Estimates from a network trained on simulations.

At the ML-DFT (r2SCAN) level, the point defect V_{Nb}^× in LaNb3Ga2Rh2O12 in Pn-3 (Nb-rich regime) shows a formation energy of 2.92 eV. At the ML-DFT (r2SCAN) level, the point defect V_{O}^× in Ba2Ta5O9 in P4/mmm (O-rich regime) shows a formation energy of 6.32 eV. At the ML-DFT (r2SCAN) level, the point defect V_{Dy}^× in Dy2AgCd2 in I4/mmm (Dy-rich regime) shows a formation energy of 2.08 eV. According to ML-DFT (r2SCAN), the point defect V_{O}^× in Lu2Zn4ThO4S5 in I-4m2 (O-rich regime) has a formation energy of 7.09 eV.